Estimates, from a fitted model

# ML-estimated melting point [K]; ML-estimated thermal conductivity [W/(m K)]
La26Mn8In9 (No. 127): 1088 1.13
Ce6Co16Ir7: 1510 10.0
EuGd6Si2O14: 2232 2.44
Tm2In0.9Al0.1: 1520 7.3
Rb9YO6: 1029 0.95
CoAuO: 1438 18.9
Ba2Na2TlBr7: 788 0.377
ZrSn6: 836 23.7
BrCl5: 189 0.97
HfTi9Al4Si3C10: 2264 23.7
LiNdO2: 1932 2.47
HoCrCd3Pt: 1264 15.0
AlCsI4: 642 0.439
HoInO3: 2361 9.5
BGa2: 716 48.9
AuI3: 504 0.71